Predictions of a model fitted to DFT

According to ML-r²SCAN+rVV10, SrBeTe2 in P-421m has a formation energy of -1.05 eV per atom.